Estimates for ideal, clean interfaces

With surrogate r²SCAN+rVV10, we obtain for a rhombohedral Ti$_{2}$O$_{3}$(11$\bar{2}$0)/hexagonal PrBr$_{3}$(11$\bar{2}$0) stack (remark: this method failed a lab check: work of separation) an ideal work of separation (W$_{sep}$) of 0.5 J/m^2.

Calculations on Ce(001) on top of Ni$_{2}$Si(210) with surrogate r²SCAN+rVV10 (remark: this method has passed no lab check, and failed one on pairs that react) yield a separation work of 3.2 J/m^2.

With surrogate r²SCAN+rVV10, we obtain for an orthorhombic CaAg(010)/tetragonal CrO$_{2}$(110) stack an ideal work of separation (W$_{sep}$) of 3 J/m^2.

With surrogate r²SCAN+rVV10, we obtain for a rhombohedral PdCoO$_{2}$(0001)/orthorhombic RuP$_{2}$(010) stack (remark: this method failed a lab check: work of separation) an ideal work of separation (W$_{sep}$) of 4.4 J/m^2.

Calculations on a cubic ErSb(100)/tetragonal Cs$_{2}$HgO$_{2}$(101) stack with surrogate r²SCAN+rVV10 (remark: this method failed a lab check: work of separation) yield an ideal work of separation (W$_{sep}$) of 0.4 J/m^2.

Calculations on Pt(111) on top of IrO$_{2}$(101) with surrogate r²SCAN+rVV10 (remark: this method has passed no lab check, and failed one on pairs that react) yield a separation work of 2.2 J/m^2.

Calculations on a hexagonal PtSn(10$\bar{1}$0)/tetragonal Mg$_{2}$NF(101) stack with surrogate r²SCAN+rVV10 (remark: this method failed a lab check: work of separation) yield an ideal work of separation (W$_{sep}$) of 1.2 J/m^2.

With surrogate r²SCAN+rVV10, we obtain for P63/mmc AuSn(0001) on Cmce Ga(100) an ideal work of separation (W$_{sep}$) of 1.8 J/m^2.

Calculations on an orthorhombic CoB(110)/cubic Fe(100) stack with surrogate r²SCAN+rVV10 yield an ideal work of separation (W$_{sep}$) of 4.6 J/m^2.

Calculations on Zr(0001) on Al-ended AlB2(0001) (aluminium diboride structure) with surrogate r²SCAN+rVV10 (remark: this method has passed no lab check, and failed one on pairs that react) yield a separation work of 3.8 J/m^2.

Calculations on Na(110) on top of HfSiO$_{4}$(101) with surrogate r²SCAN+rVV10 (remark: this method failed a lab check: a work of adhesion's change between two substrates) yield a separation work of 1.1 J/m^2.

Calculations on a cubic NbO(100)/trigonal CdAs$_{2}$O$_{6}$(10$\bar{1}$0) stack with surrogate r²SCAN+rVV10 (remark: this method failed a lab check: work of separation) yield an ideal work of separation (W$_{sep}$) of 4.7 J/m^2.

With surrogate r²SCAN+rVV10, we obtain for rhombohedral yttrium oxyfluoride (0001) on top of cubic thallium hexachloroplatinate (111) an ideal work of separation (W$_{sep}$) of 0.4 J/m^2.

With surrogate r²SCAN+rVV10, we obtain for a tetragonal Ta$_{2}$B(001)/orthorhombic Sb$_{2}$Se$_{3}$(101) stack (remark: this method failed a lab check: work of separation) an ideal work of separation (W$_{sep}$) of 2.8 J/m^2.

Calculations on a monoclinic SrBiO$_{3}$(010)/hexagonal MoTe$_{2}$(0001) stack with surrogate r²SCAN+rVV10 yield an ideal work of separation (W$_{sep}$) of 0.4 J/m^2.

With surrogate r²SCAN+rVV10, we obtain for a cubic Pd(100)/hexagonal GaS(0001) stack (remark: this method failed a lab check: work of separation) an ideal work of separation (W$_{sep}$) of 1.2 J/m^2.